ML-DFT-r2SCAN predicts that amorphous Sn67Si33 oxide (remark: a learned potential made the glass) has a zero-frequency dielectric constant of 10.4.
ML-r2SCAN+rVV10 with HSE06 band edges predicts that the hcp Er(0001)/cubic ZnS(111)A interface, lattice match 3 (remark: this method failed a lab check; 4f levels left out) has an n-type Schottky barrier of 1.11 eV.
ML-r2SCAN+rVV10 gives ML PtTe2 supported on VS2 a rigid work of separation of 0.34 J m⁻².
ML-r2SCAN with hybrid band edges gives a Sr0.8Y0.2O1.1/GaN gate stack (remark: a learned potential made the glass; this method failed a lab check) a conduction band offset (Sr0.8Y0.2O1.1 relative to GaN) of 1.14 eV.